A fitted model's guesses for possibly hypothetical materials (not simulated directly):

Compound; Space group; Case; Theory; Remark; Result
YSi2(10-10) (P6/mmm) contact on La2O3(110) (Ia-3); -; -; ML-r2SCAN+rVV10 with HSE06 band edges; this method failed a lab check; Schottky barrier Φn 1.31 eV
ScPt3(111) (Pm-3m) contact on Ba3MgNb2O9(0001) (P-3m1); -; -; ML-r2SCAN+rVV10 with HSE06 band edges; this method failed a lab check; Schottky barrier Φn 0.69 eV
CoPdAs6; C2/m; -; ML-PBEsol; -; ρ(300 K) 78 μΩ·cm
amorphous Si58Ti38S4 oxide; -; -; ML-r2SCAN+rVV10; a learned potential made the glass; E_form -3.02 eV/atom
Ga3AsOSe2(201) slab; Cm; -; ML-r2SCAN+rVV10; -; E_surf 0.63 J m-2
V4Pd4Pt3Au21; P6/mmm; -; ML-r2SCAN; -; estimated electronic band gap 0.00 eV
GdIrO3; R-3; -; ML-r2SCAN; -; E_f -2.08 eV/atom
HfNiN3; Cmme; -; ML-PBEsol; -; estimated electronic band gap 0.00 eV
TiNb2MoC4; P21/m; -; ML-r2SCAN; -; compression modulus 307 GPa
Ba2LaInSe5(130) slab; Cmc2_1; from the bulk band edges; ML-r2SCAN+rVV10; -; ionization potential 5.09 eV
a-Te-Se-Ag (38 at.% Se and 22 at.% Ag, balance Te); -; -; ML-r2SCAN+rVV10; a learned potential made the glass; E_form 0.05 eV/atom
Nb3Mg(102) slab; P4_2/n; -; ML-PBEsol; -; E_surf 1.88 J m-2